Approximate values from a learned model for possibly hypothetical materials

Calculations on Pmmn CuTe(001) on C2/m HgCdO2(100) with ML-r2SCAN+rVV10 (remark: this method failed a lab check) yield an ideal work of separation of 0.35 J m-2.